Surrogate-model predictions

* orthorhombic AlInN2(010) [wurtzite (10-10)] covered by cubic ZrIr3(111): ML-predicted r2SCAN+rVV10 (remark: this method failed a lab check: work of separation) W_sep 2.73 J/m^2
* α-BiNbO4(010) covered by rhombohedral NaHF2(01-12): ML-predicted r2SCAN+rVV10 W_sep 0.38 J/m^2
* α-GaGeTe(0001) covered by tetragonal ThOTe(001): ML-predicted r2SCAN+rVV10 W_sep 0.22 J/m^2
* cubic Rb2Se(110) covered by tetragonal CoPt(100): ML-predicted r2SCAN+rVV10 (remark: this method failed a lab check: work of separation) W_sep 1.11 J/m^2
* La(111) on YF3(111) (β-YF3 structure): ML-predicted r2SCAN+rVV10 (remark: this method failed a lab check: a work of adhesion's change between two substrates) W_sep 1.01 J/m^2
* tetragonal BaCu2O2(001) covered by orthorhombic InGaN2(100) [wurtzite (11-20)]: ML-predicted r2SCAN+rVV10 W_sep 2.31 J/m^2
* cubic MgTe2(100) covered by cubic LaSe(100): ML-predicted r2SCAN+rVV10 (remark: this method failed a lab check: work of separation) W_sep 1.05 J/m^2
* rock-salt NdN(100) covered by cubic CoAl2O4(100): ML-predicted r2SCAN+rVV10 W_sep 2.07 J/m^2
* interface between Sr(001) and Pb-terminated PbTiO3(100): ML-predicted r2SCAN+rVV10 (remark: this method failed a lab check: a work of adhesion's change between two substrates) W_sep 0.97 J/m^2
* rhombohedral MgAl2Se4(0001) covered by hexagonal CuS(0001): ML-predicted r2SCAN+rVV10 (remark: this method failed a lab check: work of separation) W_sep 0.51 J/m^2
* anti-ThCr2Si2-type Gd2BiO2(101) covered by cubic LaMg(110): ML-predicted r2SCAN+rVV10 W_sep 1.83 J/m^2
* scheelite-type CaZnF4(101) covered by fcc Cu(111): ML-predicted r2SCAN+rVV10 (remark: this method failed a lab check: work of separation) W_sep 0.77 J/m^2
* tetragonal WO3(001) covered by hexagonal Tb(10-10): ML-predicted r2SCAN+rVV10 (remark: this method failed a lab check: work of separation) W_sep 4.06 J/m^2
* interface between AgMg(110) and ReB2(11−20): ML-predicted r2SCAN+rVV10 (remark: this method has passed no lab check, and failed one on pairs that react) W_sep 2.95 J/m^2
* tetragonal MnPd(110) covered by cubic LaZn(110): ML-predicted r2SCAN+rVV10 W_sep 2.66 J/m^2
* hexagonal TaSi2(10-10) covered by cubic ZrRu(100): ML-predicted r2SCAN+rVV10 W_sep 5.23 J/m^2